Values estimated by a neural network for real and hypothetical materials (not first-principles results)

1. non-crystalline 95.3ZrO2·4.7Sc2O3: ML-r²SCAN+rVV10 (remark: a learned potential made the glass) Young's modulus of elasticity 141 GPa
2. FrCu2BrCl2(111) surface (space group P2_1/m), from the bulk band edges: ML-r²SCAN+rVV10 ionization energy 4.5 eV
3. WSi2(110) grown on MnTe(0001): ML-r²SCAN+rVV10 (remark: this method failed a lab check) work of separation W_sep 1.2 J/m^2
4. Li3In3Be2(001) surface (space group P4mm): ML-RPBE O adsorption energy (RPBE) -1.1 eV